Estimated by a model fitted to DFT

{"formula": "4H-SiC", "sg": "P63mc", "case": "Sc on Si's site next to interstitial H", "xc": "surrogate HSE06", "remark": "shallow levels aren't counted", "ε(0/-2) − E_V [eV]": 2.62}
{"formula": "monoclinic HfO2", "case": "Ta on Hf's site next to interstitial K", "xc": "ML-HSE06", "remark": "shallow levels aren't counted", "distance of the 0/-1 level below the conduction band [eV]": 0.04}